Properties predicted by machine learning for real and hypothetical materials (not simulated directly).

* AlSb0.625P0.375/In0.3125Al0.6875As0.9375Sb0.0625 interface (substrate: InP(001)): ML-HSE06 + SOC (remark: this method failed a lab check) conduction band discontinuity ΔEc (positive if higher in In0.3125Al0.6875As0.9375Sb0.0625) -0.03 eV
* Ga0.5625In0.4375As/MgSe interface (substrate: Zn0.125Cd0.875Se(001)): ML-HSE06 + SOC (remark: this method failed a lab check) conduction band discontinuity ΔEc (positive if higher in MgSe) 1.15 eV
* Mg0.1875Cd0.8125Te/Hg0.6875Cd0.3125S0.125Se0.0625Te0.8125 interface (substrate: CdTe(001)): ML-HSE06 + SOC (remark: this method failed a lab check) conduction band discontinuity ΔEc (positive if higher in Hg0.6875Cd0.3125S0.125Se0.0625Te0.8125) -1.13 eV
* Ga0.75In0.25P/Ga0.875In0.125As interface (substrate: InP(110)): ML-HSE06 + SOC (remark: this method failed a lab check) conduction band discontinuity ΔEc (positive if higher in In0.125Ga0.875As) -0.31 eV
* Al0.4375In0.5625P/Ga0.6875Al0.3125As interface (substrate: GaAs(001)): ML-HSE06 + SOC (remark: this method failed a lab check) conduction band discontinuity ΔEc (positive if higher in Al0.3125Ga0.6875As) 0.05 eV
* In0.1875Al0.625Ga0.1875P/Ga0.375Al0.625As interface (substrate: GaP0.9375Sb0.0625(001)): ML-HSE06 + SOC (remark: this method failed a lab check) conduction band discontinuity ΔEc (positive if higher in Al0.625Ga0.375As) 0.14 eV
* InP0.75Sb0.25/In0.75Al0.125Ga0.125As0.8125Sb0.1875 on Zn0.125Mg0.875Se(001): ML-HSE06 + SOC (remark: this method failed a lab check) conduction band discontinuity ΔEc (positive if higher in In0.75Al0.125Ga0.125As0.8125Sb0.1875) -0.15 eV
* In0.5625Ga0.4375As/In0.125Al0.875As0.375Sb0.625 on GaSb(001): ML-HSE06 + SOC (remark: this method failed a lab check) conduction band discontinuity ΔEc (positive if higher in In0.125Al0.875As0.375Sb0.625) 1.17 eV
* Si/MgS0.6875Se0.3125 on AlAs0.625P0.375(001): ML-HSE06 + SOC (remark: this method failed a lab check) conduction band discontinuity ΔEc (positive if higher in MgS0.6875Se0.3125) 0.67 eV
* In0.125Ga0.875N/AlN on Al0.1875Ga0.8125N(0001): ML-HSE06 + SOC (remark: this method failed a lab check) conduction band discontinuity ΔEc (positive if higher in AlN) 1.71 eV
* In0.1875Al0.8125As0.625Sb0.375/In0.6875Al0.125Ga0.1875As0.1875P0.8125 interface (substrate: In0.125Ga0.875As(001)): ML-HSE06 + SOC (remark: this method failed a lab check) conduction band discontinuity ΔEc (positive if higher in In0.6875Al0.125Ga0.1875As0.1875P0.8125) -0.24 eV
* AlSb/Al0.875In0.125Sb interface (substrate: InAs(001)): ML-HSE06 + SOC (remark: this method failed a lab check) conduction band discontinuity ΔEc (positive if higher in In0.125Al0.875Sb) -0.01 eV
* Hg0.3125Zn0.6875S0.625Se0.375/In0.875Al0.125As on GaAs(001): ML-HSE06 + SOC (remark: this method failed a lab check) conduction band discontinuity ΔEc (positive if higher in In0.875Al0.125As) -0.01 eV
* Zn0.5Cd0.5Se/Zn0.5Mg0.5Se on InP(001): ML-HSE06 + SOC (remark: this method failed a lab check) conduction band discontinuity ΔEc (positive if higher in Zn0.5Mg0.5Se) 0.65 eV
* Ga0.3125Al0.6875Sb/InP interface (substrate: GaAs(001)): ML-HSE06 + SOC (remark: this method failed a lab check) conduction band discontinuity ΔEc (positive if higher in InP) -0.16 eV
* In0.125Al0.6875Ga0.1875N/Al0.125Ga0.875N on GaN(0001): ML-HSE06 + SOC (remark: this method failed a lab check) conduction band discontinuity ΔEc (positive if higher in Al0.125Ga0.875N) -0.26 eV